Neural-network predictions:

At the ML-r²SCAN+U level, Y12VO20 [I23] shows a vibrational free energy (1000 K) of -236 meV/atom.
At the ML-r²SCAN+rVV10 level, Fr3K6Hf3As7 [P2/c] shows a vibrational free energy (1000 K) of -524 meV/atom.